{"formula": "monoclinic MnO2Ru3U2", "sg": "Cm", "xc": "ML-HSE", "estimated band gap [eV]": 0.00}
{"formula": "tetragonal PaSbSeTh", "sg": "P4/nmm", "xc": "ML-HSE", "estimated band gap [eV]": 0.00}
{"formula": "tetragonal Sr5BiAs2 (strontium bismuth arsenide)", "sg": "I4/mcm", "xc": "ML-HSE", "estimated band gap [eV]": 0.00}
{"formula": "monoclinic I2MoTe2", "sg": "C2/m", "xc": "ML-HSE", "estimated band gap [eV]": 1.25}
{"formula": "tetragonal ordered ZnGe0.5Si0.5P2", "sg": "I-4", "xc": "ML-DD-r2SCANH with spin-orbit coupling", "estimated band gap [eV]": 1.89}
{"formula": "monoclinic AgC2Na2O6", "sg": "P21/c", "xc": "ML-HSE", "estimated band gap [eV]": 1.88}
{"formula": "CaLa2Sb8Te4", "sg": "P-4m2", "xc": "ML-HSE", "estimated band gap [eV]": 0.00}
{"formula": "LiMgCrO4", "sg": "Imma", "xc": "ML-HSE", "estimated band gap [eV]": 2.11}
{"formula": "tetragonal SrAl2Te4 (strontium aluminum telluride)", "sg": "I422", "xc": "ML-HSE", "estimated band gap [eV]": 2.18}
{"formula": "monoclinic As2Bi2KNa5Se9", "sg": "P2/m", "xc": "ML-HSE", "estimated band gap [eV]": 1.69}
{"formula": "tetragonal BiGa2N3 (bismuth gallium nitride)", "sg": "P4mm", "xc": "ML-HSE", "estimated band gap [eV]": 1.17}
{"formula": "monoclinic C18H17N3O", "sg": "P21", "xc": "ML-HSE", "estimated band gap [eV]": 3.82}
{"formula": "tetragonal ordered Hg0.25Cd0.75B2Te4", "sg": "P-4m2", "xc": "ML-DD-r2SCANH with spin-orbit coupling", "estimated band gap [eV]": 1.54}
{"formula": "CrMnSi4", "sg": "P4/mmm", "xc": "ML-HSE", "estimated band gap [eV]": 0.00}
{"formula": "triclinic Sr3Al3N5 (strontium aluminum nitride)", "sg": "P-1", "xc": "an ML model of an optimally tuned hybrid with spin-orbit coupling", "estimated band gap [eV]": 3.84}
{"formula": "trigonal AlFeO8P2", "sg": "P3m1", "xc": "ML-HSE", "estimated band gap [eV]": 3.78}